Estimates from a network trained on simulations for materials that may not exist (not calculations):

[ML-HSE06 + spin-orbit coupling] MgTe0.4375S0.5625–Al0.6875Ga0.3125As0.375Sb0.625 heterointerface on InP(110) (remark: this method failed a lab check): conduction-band edge of Al0.6875Ga0.3125As0.375Sb0.625 above that of MgS0.5625Te0.4375 = -0.1 eV